# Predictions of a model fitted to DFT for real and hypothetical materials (not first-principles results)

- rubidium lithium cobalt oxide Rb2Li4Co2O5 (space group P42/mnm): ML-r²SCAN+U (remark: without LO-TO splitting) highest zone-center phonon frequency 706 cm-1
- In0.25Al0.75As0.75P0.25/GaAs heterostructure, coherently strained to (110)-oriented GaAs: ML-HSE06 + SOC (remark: this method failed a lab check) hole barrier from the first layer into the second -0.44 eV
- Y3Au2 on ZnSe(110): ML-r²SCAN with HSE06 band edges (remark: this method failed a lab check) electron barrier 0.39 eV
- titanium niobium zinc nitride Ti2NbZnN (space group P4/mmm), (110) slab: ML-r2SCAN surface energy 2.31 J/m2